Estimated by a model fitted to DFT

With estimated r²SCAN+rVV10, we obtain for Pnma Sb2S3(100) on Cmce BaSiN2(010) a work of separation of 0.47 J/m².
With estimated r²SCAN+rVV10, we obtain for the InGaAs2(001) [zincblende (100)]/ThCl4(001) interface a work of separation of 0.32 J/m².
Calculations on the MnPd(110)/Lu(0001) interface with estimated r²SCAN+rVV10 yield a work of separation of 3.35 J/m².
Calculations on the AlF3(11-20)/Sr2Nb2O7(010) interface with estimated r²SCAN+rVV10 yield a work of separation of 0.77 J/m².